| Compound | Functional | Remark | Formation energy [eV/atom] |
|---|---|---|---|
| As22S43Se35 glass | ML-r2SCAN+D3 | a learned potential made the glass | 0.03 |
| amorphous (SiO2)0.675(La2O3)0.325 | ML-r2SCAN | a learned potential made the glass | -3.36 |
| amorphous Ga9Al7S74Te10 | ML-r2SCAN+D3 | a learned potential made the glass | -0.23 |
| Ge41Te59 glass | ML-r2SCAN+D3 | a learned potential made the glass | 0.05 |
| amorphous Si53Al34Y13 oxide | ML-r2SCAN | a learned potential made the glass | -3.09 |
| amorphous Ga77Sc23 oxynitride with 13% N | ML-r2SCAN | a learned potential made the glass | -2.30 |
| SiSrLaOxNy glass (Si:Sr:La = 45:44:11, O:N = 82:18) | ML-r2SCAN | a learned potential made the glass | -2.86 |
| Sb12Se88 glass | ML-r2SCAN+D3 | a learned potential made the glass | 0.04 |